Crystal & Functional & Remark & Work of separation (WoS) [J/m2] \\
\hline
cubic Fe(110)/orthorhombic Gd$_3$NbO$_7$(100) interface & ML-r2SCAN+rVV10 & this method failed a lab check & 1.38 \\
orthorhombic CrB(021)/tetragonal AlInP$_2$(001) [zincblende (100)] interface & ML-r2SCAN+rVV10 & this method failed a lab check & 2.64 \\
orthorhombic InS(010)/orthorhombic GeSe(001) interface, coincidence cell 3 & ML-r2SCAN+rVV10 & this method failed a lab check & 0.45 \\
orthorhombic LaGaO$_3$(001)/rhombohedral MgAl$_2$Se$_4$(0001) interface & ML-r2SCAN+rVV10 & this method failed a lab check & 0.32 \\
cubic ZrIr$_3$(100)/monoclinic Ba$_2$Bi$_2$O$_5$(100) interface & ML-r2SCAN+rVV10 & this method failed a lab check & 1.86 \\
Cu3Au-type HfIr$_3$(111)/hexagonal MoTe$_2$(0001) interface, coincidence cell 2 & ML-r2SCAN+rVV10 & this method failed a lab check & 1.58 \\
cubic BP(100)/tetragonal WO$_3$(001) interface & ML-r2SCAN+rVV10 & this method failed a lab check & 1.44 \\
cubic PbSe(110)/zinc-blende BN(110) interface & ML-r2SCAN+rVV10 & this method failed a lab check & 0.36 \\